Estimated by a model fitted to DFT

| Compound | Symmetry | Case | Functional | Result |
|---|---|---|---|---|
| SiO2 | P3221 | vanadium migration by the interstitial mechanism, α-quartz, charge +1 | ML-estimated DFT (r2SCAN) | migration barrier 0.67 eV |
| Ge | Fd-3m | Pd_Ge with a neighbouring V_Ge [0], diamond-cubic | ML-estimated r2SCAN | rate-limiting migration barrier 0.94 eV |